{"compound": "monoclinic ZnNi3LaGe", "space_group": "P2/m", "method": "ML-r2SCAN", "width of the hyperbolic region [eV]": 0.000}
{"compound": "Cd(0001)/Al-terminated Ti3AlC2(0001)", "method": "ML-r²SCAN+rVV10", "remark": "this method failed a lab check", "contact angle [deg]": 0}